Estimates for ideal, clean interfaces

[ML-estimated r2SCAN+rVV10] R-3m KPrO2(0001) on Fm-3m Cs2GeF6(110): work of separation = 0.35 J/m²
[ML-estimated r2SCAN+rVV10] P-4m2 Ga2AsP(100) [zincblende (110)] on Pn-3m SiC2N4(110): work of separation = 0.38 J/m²
[ML-estimated r2SCAN+rVV10] Fm-3m ThP(100) on P4/nmm SrTiN2(001) (remark: this method failed a lab check: work of separation): work of separation = 0.67 J/m²
[ML-estimated r2SCAN+rVV10] film of P6/mmm LaCu₂ (10-11) on Fm-3m Pt (111): work of separation = 3.86 J/m²